About these data: all values are estimated by a machine-learned model of the named method and are neither calculated nor measured. Some random noise has been added.

Next is a single F interstitial at the plane of contact between a-Y0.8Sr0.2O1.4 and Si (001) (remark: an idealized interface; a learned potential made the glass), where ML-estimated r2SCAN puts the interface segregation energy at -2.1 eV.
For a system consisting of an extra Cl atom between lattice sites sitting between the ErS film and the SiGe (110) surface (remark: an idealized interface), the ML-estimated r2SCAN segregation energy (minimum dopant energy over interface sites minus its energy within the semiconductor) is -4.59 eV.
The table lists the ML-estimated HSE06 E_b (positive means attraction) for neutral pair from neutral constituents for a pair made of an Au interstitial defect and Co at the Zn position (Au_i–Co_Zn) in zinc selenide (ZnSe) as about 2.0 eV.
The ML-estimated HSE06 trap binding energy (last interstitial only, all species neutral, positive if trapped) for a dopant-vacancy complex of composition As3V in germanium with S at an interstitial site attached is 1.37 eV.
Going by ML-estimated r2SCAN+rVV10, the impurity-modified work of separation for an overlayer of Cu (111) on LiF (110) with 13.4 Si atoms per square nanometre at the buried interface (remark: this method failed a lab check: a work of adhesion's change between two substrates) should be 0.3 J/m².
Method: ML-estimated r2SCAN; property: interfacial segregation energy; structure: an interstitial Sc atom located at the Ge (001)/Ni3Ge boundary (remark: an idealized interface); value: -3.3 eV.
